AlN(10-10)/PdAs2 interface
functional: ML-r²SCAN with HSE06 band edges
remark: this method failed a lab check
electron barrier: 2.83 eV

N-terminated diamond(001)/Ti2AlC interface
functional: ML-r²SCAN with HSE06 band edges
remark: this method failed a lab check
electron barrier: 3.55 eV

Ga2AsP(001)/AuCu3 interface
functional: ML-r²SCAN with HSE06 band edges
remark: this method failed a lab check
electron barrier: 1.16 eV

InP(001)/Rh2Sb interface
functional: ML-r²SCAN with HSE06 band edges
remark: this method failed a lab check
electron barrier: 0.40 eV

H-terminated diamond(001)/LaRu2 interface
functional: ML-r²SCAN with HSE06 band edges
remark: this method failed a lab check
electron barrier: 3.09 eV

GaN(000-1)/GdB6 interface
functional: ML-r²SCAN with HSE06 band edges
remark: this method failed a lab check; 4f levels left out
electron barrier: 0.50 eV

Ta2Ni on Si(111), with segregated P
functional: ML-r²SCAN with HSE06 band edges
remark: this method failed a lab check
electron barrier: 0.48 eV

PtIn2 on Si(001), with segregated As
functional: ML-r²SCAN with HSE06 band edges
remark: this method failed a lab check
electron barrier: 0.53 eV